Machine-learning estimates, not calculations

Formula, System, Theory, "Pair binding energy (Be_Hf^0 + V_Hf^0 ⇌ (Be_Hf–V_Hf)^0, energy cost of separating the pair) [eV]"
monoclinic hafnium oxide, complex of a Hf vacancy and a Be atom occupying a Hf lattice site (VHf–BeHf), ML-estimated HSE06, 1.62